Estimated by a model fitted to DFT

| Crystal | Case | Theory | Remark | Result |
|---|---|---|---|---|
| θ-Al2O3 | Ga-on-Al substitution with Zr occupying one Al site as its nearest neighbour | surrogate HSE06 | shallow levels aren't counted | position of the +1/0 level above the VBM 5.34 eV |
| Si | Mn interstitial next to a vanadium interstitial | ML-HSE06 | shallow levels aren't counted | ε(+2/+1) − Ev 0.49 eV |
| monoclinic HfO2 | nearest-neighbor pair of interstitial nitrogen and calcium in place of one hafnium atom | ML-HSE06 | shallow levels aren't counted | -3/-5 ionization level above the VBM 4.14 eV |
| 4H-SiC | Na(Si) diffusing via V(Si) carrying total charge +1 | ML-HSE06 | - | long-range migration barrier 5.25 eV |